La2PdSn3 in P6/mmm was studied in ML-r²SCAN, where its elastic constant C12 equals 52 GPa.
Within ML-r²SCAN, Ti3Pd2AuBN2 in P-3m1 is found to have an elastic constant C12 of 147 GPa.
Within ML-r²SCAN, K5NbS5 in C2/c is found to have an elastic constant C12 of 14 GPa.
Within ML-r²SCAN, Ca4SnP4 in P42/nmc is found to have an elastic constant C12 of 40 GPa.
Within ML-r²SCAN, Y2VIr4Si3 in P-4m2 is found to have an elastic constant C12 of 153 GPa.
Within ML-r²SCAN, AuPO4 in Pnma is found to have an elastic constant C12 of 23 GPa.
PuGeF7 in P2_1 was studied in ML-r²SCAN+U, where its elastic constant C12 equals 29 GPa.
ScAu8Pd2 in Immm was studied in ML-r²SCAN, where its elastic constant C12 equals 133 GPa.
Within ML-r²SCAN+rVV10, Y18Al3Sb12As4 in P-62m is found to have an elastic constant C12 of 42 GPa.
Within ML-r²SCAN, Rh2PAs in Pmn21 is found to have an elastic constant C12 of 138 GPa.
Ba17Sr2TiGaCu15O29 in C2 was studied in ML-r²SCAN, where its elastic constant C12 equals 49 GPa.
Within ML-r²SCAN, Hf6In2N in I4/mmm is found to have an elastic constant C12 of 96 GPa.